crystal  space group  theory  CBM effective mass [m0]
Sr3Bi6B12S14  P-1, No. 2  ML-r2SCAN+rVV10  0.49